Estimates, from a fitted model

compound | ML-estimated photoelectric work function [electron volts]
SrFe1.2Co0.8P2 = 3.13
CaNaAlS3 = 4.43
LaO6 = 5.10
La0.59Sr0.41B6 = 2.59
Y2Te3 (space group Cc) = 4.55
rhombohedral BiSbTeS2 (space group R-3m) = 5.24
TlBi0.57Sb0.43Te2 = 4.75
CuZn2 = 4.40
CuHg = 4.53
Au0.9Se0.1 = 5.22
TiLu2 = 3.42
Cl3H6NOSn = 4.89
Gd4Al9Pd6 = 3.86
BaGdAlS4 = 4.37
Ba2Li3VN4 = 3.08
trigonal ZrS0.85Te1.15 (space group P-3m1) = 5.08
Cu6Si5 = 4.77
ZnBi2O4 = 5.09
RbBaTeBr = 3.64
Ca3BaO = 2.78
AlTe2 = 4.97
AlFePd3 = 4.60
Ag2Al2TeS3 = 5.29
Ge0.98Si0.02Pt2S6 = 5.55